Estimates for ideal, clean interfaces

* R-3m NaLuS2(10-14) on Cmc21 Rb2Se3(010): surrogate r2SCAN+rVV10 work of separation W_sep 0.55 J/m^2
* trigonal Sb₂Te(0001) on a tetragonal YSi₂(103) substrate: surrogate r2SCAN+rVV10 work of separation W_sep 0.6 J/m^2
* hexagonal Zr₅Al₃C(0001) on a trigonal GaPO₄(0001) substrate: surrogate r2SCAN+rVV10 (remark: this method failed a lab check: work of separation) work of separation W_sep 3.49 J/m^2
* orthorhombic CsCuO(010) on a monoclinic ZrS₃(001) substrate: surrogate r2SCAN+rVV10 work of separation W_sep 0.38 J/m^2
* Be(0001) on HfN(001) (rock salt structure): surrogate r2SCAN+rVV10 (remark: this method has passed no lab check, and failed one on pairs that react) work of separation W_sep 2.63 J/m^2
* fluorite-type NiSi₂(111) on a cubic RbF(100) substrate: surrogate r2SCAN+rVV10 (remark: this method failed a lab check: work of separation) work of separation W_sep 0.39 J/m^2
* tetragonal W₂B(211) on a L21 Co₂MnSn(110) substrate: surrogate r2SCAN+rVV10 work of separation W_sep 4.32 J/m^2
* Cmcm ZrSi2(010) on P-31c Ti6O(0001): surrogate r2SCAN+rVV10 work of separation W_sep 5.29 J/m^2